| formula | space group | method | plasma frequency [eV] |
|---|---|---|---|
| Y$_3$Ag$_2$Ga | P4/mmm | ML-DFT (r2SCAN) | 3.7 |